A fitted model's guesses for real and hypothetical materials (not simulated directly):

## Cu2 Sc2 Sn1 (P4/mbm, No. 127), (101) surface
ML-r2SCAN results
work function: 3.68 eV

## W (Pm-3n), dilute Co solute
ML-r2SCAN results
heat of solution from its element: 0.76 eV

## amorphous C52B42H6 at 1.807 g/cm³
ML-r2SCAN+rVV10 results
remark: a learned potential made the glass
formation energy: 0.39 eV/atom

## film of Ca5Si3 on AlN (000-1)
ML-r2SCAN with HSE06 band edges results
remark: this method failed a lab check
electron barrier: 2.92 eV